Surrogate-model predictions for known or invented materials

[ML-r²SCAN+rVV10] Ba3Dy8Tl10Ni (Pm-3m): compression modulus = 50.7 GPa
[an ML model of a dielectric-dependent hybrid with spin–orbit coupling] β-Al1.25In0.25Ga0.5O3/β-In0.25Ga1.75O3 heterostructure grown on β-Al0.75Ga1.25O3(001) (remark: this method failed a lab check): band offset VBM(first layer) − VBM(second layer) = -0.24 eV
[ML-r²SCAN+rVV10] amorphous Hf77Ti23 oxynitride with 38% N (remark: a learned potential made the glass): Young's modulus E = 162 GPa
[ML-r²SCAN+rVV10] La2Sn2GeBi2S11 (#62): effective mass of a hole (m*h) = 1.96 mₑ
[ML-r2SCAN meta-GGA] TiSn2O6 (P42/mnm): isotope-pure κph at T = 300 K, averaged over directions (BTE, r2SCAN) = 19.1 W m-1 K-1
[ML-r2SCAN meta-GGA] CaAl2O4 (#33), neutral Al vacancy (V_Al), under aluminum-rich conditions: E_f = 12.17 eV
[ML-r2SCAN meta-GGA] Sr6Mg4Ga6Cu9Ag3 (Fmm2): plasma frequency = 3.76 eV
[ML-r2SCAN meta-GGA] Ta5MnRh4 (P4/mmm): estimated Eg = 0.00 eV